Rough figures, taken from calculations and perturbed at random

approximate r²SCAN gives diffusion of interstitial carbon in zinc-blende gallium monophosphide (space group F-43m, no. 216) (charge state +2) a migration barrier (in all three dimensions) of 0.89 eV. approximate r²SCAN predicts that diffusion of the O_Si-Va_Si complex in 3C-carborundum (space group F-43m, no. 216) (charge state 0, unpaired electrons: 2) (remark: The search reached its limit of time before it had tried every likely hop, so a lower path is likelier than usual; In r2SCAN the search met a form with two or more host atoms on other elements' sites, 4.7 eV under the path's top; The r2SCAN search in 128 sites also met a path whose top is at only about 6.1 eV; If the spin changes on the way, to 0 unpaired electrons, the barrier in r2SCAN could be as low as 4.90 eV, or lower if opposite spins part; If the spin changes on the way, to 0 unpaired electrons, the barrier in HSE06 could be as low as 5.23 eV, or lower if opposite spins part; In r2SCAN, in the smaller cell, this record's own spin lies at only 5.03 eV at the highest saddle of the path with 0 unpaired electrons) has a migration barrier (in all three dimensions) of 6.84 eV. approximate r²SCAN gives diffusion of the Be_La-Va_La complex in hexagonal lanthanum sesquioxide (space group P-3m1, no. 164) (charge state -4) (remark: The guest and the vacancy have formal charges of one sign, so they may repel, and be kept together only by the definition) a migration barrier (within the (0 0 1) plane) of 1.06 eV. approximate r²SCAN predicts that diffusion of the Sr_Sn-Va_Sn complex in rutile tin(IV) oxide (space group P42/mnm, no. 136) (charge state -6) (remark: The guest and the vacancy have formal charges of one sign, so they may repel, and be kept together only by the definition) has a migration barrier (in all three dimensions) of 2.88 eV. approximate r²SCAN gives Sb migration by the interstitial mechanism in Y3Al5O12 (space group Ia-3d) (garnet, charge +5) (remark: In r2SCAN a form with the displaced host atom further from the guest, or the host further rearranged, lies up to 0.6 eV below the lowest compact form) a migration barrier (in all three dimensions) of 2.38 eV. approximate r²SCAN gives diffusion of the W_Ge-Va_Ge complex in rutile germanium(IV) oxide (space group P42/mnm, no. 136) (charge state -2) a migration barrier (along [0 0 1]) of 4.47 eV. approximate r²SCAN gives diffusion of the F_O-Va_O complex in bixbyite yttrium sesquioxide (space group Ia-3, no. 206) (charge state +3) (remark: The guest and the vacancy have formal charges of one sign, so they may repel, and be kept together only by the definition) a migration barrier (in all three dimensions) of 1.61 eV. approximate r²SCAN gives diffusion of the N_O-Va_O complex in corundum aluminum(III) oxide (space group R-3c, no. 167) (charge state +1) a migration barrier (in all three dimensions) of 2.74 eV. approximate r²SCAN gives diffusion of interstitial gold in zinc-blende boron nitride (space group F-43m, no. 216) (charge state +1) a migration barrier (in all three dimensions) of 3.62 eV. approximate r²SCAN predicts that diffusion of interstitial cobalt in anatase titanium(IV) oxide (space group I41/amd, no. 141) (charge state +3, unpaired electrons: 2) has a migration barrier (in all three dimensions) of 0.34 eV. approximate r²SCAN predicts that diffusion of interstitial aluminum in zircon-type hafnium(IV) silicate (space group I41/amd, no. 141) (charge state +1) has a migration barrier (in all three dimensions) of 1.57 eV. approximate r²SCAN gives Au migration by the interstitial mechanism in HfO2 (space group P21/c) (monoclinic, charge -1) (remark: The r2SCAN search in 96 sites also met a path whose top is at only about 1.6 eV) a migration barrier (within the (1 0 0) plane) of 2.08 eV.